## Bi4MgO7 (space group P-3m1, no. 164)
ML-r²SCAN+rVV10 and r²SCAN results
mean LO phonon frequency ωLO: 50.3 meV

## Tb3TeNS2 (space group C2/m, no. 12)
ML-r²SCAN results
mean LO phonon frequency ωLO: 35.8 meV

## SrSi2B2O8 (space group P-1, no. 2)
ML-r²SCAN results
mean LO phonon frequency ωLO: 74.7 meV

## Sr2MgSb2 (space group Cmc2_1, no. 36)
ML-r²SCAN+rVV10 and r²SCAN results
mean LO phonon frequency ωLO: 20.1 meV

## strontium orthogermanate (Sr2GeO4) (space group Fddd, no. 70)
ML-r²SCAN results
mean LO phonon frequency ωLO: 52.7 meV

## Cs3RbS4O12F4 (space group P-4, no. 81)
ML-r²SCAN results
mean LO phonon frequency ωLO: 23.4 meV

## gallium tantalate (GaTaO4) (space group Pnc2, no. 30)
ML-r²SCAN results
mean LO phonon frequency ωLO: 77.6 meV

## MgCd2P2 (space group P-3m1, no. 164)
ML-r²SCAN results
mean LO phonon frequency ωLO: 31.9 meV

## BaLi2PtSe3S (space group P1)
ML-r²SCAN+rVV10 and r²SCAN results
mean LO phonon frequency ωLO: 19.9 meV

## Ca3Nb6O11 (space group P-3m1, no. 164)
ML-r²SCAN results
mean LO phonon frequency ωLO: 66.7 meV

## MgSiO2(TeO3) (space group C2/c, no. 15)
ML-r²SCAN+rVV10 and r²SCAN results
mean LO phonon frequency ωLO: 67.5 meV

## Bi2MgPtO6 (space group P2_1/c, no. 14)
ML-r²SCAN results
mean LO phonon frequency ωLO: 46.3 meV